Estimates only: a machine-learned model predicted what each named method would give, and no value below is a calculation or measurement. Some random noise has been added.

Within estimated r2SCAN, the solute segregation energy (energy with the dopant at its preferred interface site less that with it in the semiconductor) for an interface between ErSi (CrB type) and Si(110) containing interstitial Hf (remark: an idealized interface) comes to about -1.7 eV.
Method: estimated HSE06; property: interstitial binding energy (relative to the existing neutral cluster and a distant neutral interstitial, positive if bound); structure: Pd at an interstitial site bound to a dopant-vacancy complex of composition Te2V in Si (Fd-3m); value: 2.2 eV.
Here the interfacial work of separation (both surfaces relaxed, impurity retained by the one that binds it more strongly) for AgMg(110) in contact with In2O3(110) (bixbyite structure) across an interface containing Ti impurities at 7.6e14 cm⁻² (remark: not checked against measurements) is given by estimated r2SCAN as about 0.8 J/m2.
In this work, the solute segregation energy (energy with the dopant at its preferred interface site less that with it in the semiconductor) for Ga on the Si sublattice at the buried interface of amorphous Al2Ti2O7-covered Si(001) (remark: an idealized interface; a learned potential made the glass) at the estimated r2SCAN level is 0.17 eV.
Based on estimated HSE06, the neutral binding energy (referenced to the two isolated neutral defects, positive if pairing is favoured) for SiC (F-43m) containing the Mo-on-Si substitution and an empty C lattice site as nearest neighbours is estimated at about 2.4 eV.
Density functional theory with estimated r2SCAN puts the separation energy per unit area (after relaxation, impurity kept on the side that minimizes the energy) for an overlayer of Al(111) on tetragonal zirconia-type HfO2(101) with 13.4 atoms of C per square nanometre at the buried interface (remark: not checked against measurements) at 1.6 J/m².
In the estimated r2SCAN+rVV10 description of the Pd(001)-on-BaO-ended cubic perovskite-type BaTiO3(001) interface carrying 12.6 atoms/nm² of S (remark: this method failed a lab check: a work of adhesion's change between two substrates), the relaxed adhesion energy (work per area to split the interface, minimized over which surface keeps the impurity) is 0.96 J/m2.
With the estimated HSE06 functional, the vacancy-dopant cluster binding energy (amount by which the neutral cluster lies below all its isolated neutral parts) for the PS2V cluster in germanium works out to 5.64 eV.
With exchange and correlation described by estimated HSE06, the interstitial detachment energy (cost of moving the added interstitial far from the cluster, all species neutral) for the Zr_i defect added to the C2V cluster in Si is 4.7 eV.
Next is substitutional Sb on the Si site at the interface of Si3Ge(001) with an overlayer of amorphous HfO2 (remark: an idealized interface; a learned potential made the glass), where estimated r2SCAN puts the segregation energy (minimum dopant energy over interface sites minus its energy within the semiconductor) at -0.6 eV.
Estimated r2SCAN+rVV10 | the Nb(110)/TiN(110) (rock salt structure) stack with Cl at a dose of 4.5e14 cm^-2 between the layers (remark: this method has passed no lab check, and failed one on pairs that react) | separation energy per unit area (after relaxation, impurity kept on the side that minimizes the energy) | 1.3 J/m²
Density functional theory with estimated HSE06 puts the neutral-pair binding energy for one B atom in an interstitial position and a single B interstitial on neighbouring sites in Ge at 3.2 eV.
For one N atom in place of a host Si atom at the interface of Hf4CuSi4 (relaxed from COD 7213544) on Si(001) (remark: an idealized interface), the estimated r2SCAN dopant segregation energy is -2.7 eV.
The predicted pair binding strength (energy by which the neutral pair lies below its separate neutral constituents) for one Li atom in an interstitial position as a nearest neighbour of the Ru-on-Cu substitution in cuprite Cu2O, using estimated HSE06, is about 1.11 eV.
This section concerns the interface between Rh(111) and LiGaO2(010) (β-NaFeO2 structure) containing 7.5 atoms of B per square nanometre (remark: not checked against measurements), whose relaxed separation energy per unit area in estimated r2SCAN is 2.9 J/m2.
Estimated neutral-pair binding energy for the nearest-neighbour configuration of Cd at a site normally held by Ge and a monovacancy in Ge (estimated HSE06): about 1.90 eV.
For an interstitial Na atom bound to a complex of one vacancy and three Mg on adjoining lattice sites in Ge, the trapping energy (energy released when the neutral cluster binds one more neutral interstitial) at the estimated HSE06 level of theory is about 1.5 eV.
Evaluating the binding energy (drop in energy from two distant neutral defects to one neutral pair) for the Cu-on-Si substitution paired with Se occupying one Si site at nearest-neighbour distance in SiGe (F-43m) with estimated HSE06 gives 1.05 eV.
